Estimates from a network trained on simulations for possibly hypothetical materials.

We ran ML-r²SCAN+rVV10 on KAmSe4 [P4/nbm, No. 125] (T = 300 K) and found that its isotopically pure lattice thermal conductivity is 1.79 W/(m K). When the (10-2) surface of AsTe [P21/c] (from the bulk band edges) is calculated with ML-HSE06, the ionization energy is 4.98 eV. When K3AlMo2O6(SbO4)2 [P-1, No. 2] is calculated with ML-HSE06, the electronic permittivity is 2.83. When monolayer PtSe2 on Td-MoTe2 is calculated with ML-r²SCAN+rVV10, the unrelaxed work of separation is 0.28 J/m². We ran ML-HSE06 on CsEu3O5 [Pnma, No. 62] and found that its predicted band gap is 2.89 eV. When a K2EuP4O12(100) slab [I-4, No. 82] is calculated with ML-r2SCAN, the ionization energy is 2.76 eV. We ran ML-r²SCAN+rVV10 on Zn4SnO5 [Iba2, No. 45] and found that its formation energy is -1.55 eV/atom. When a MgSc3N4(100) slab [Pm-3m, No. 221] is calculated with ML-r2SCAN, the work function is 4.50 eV.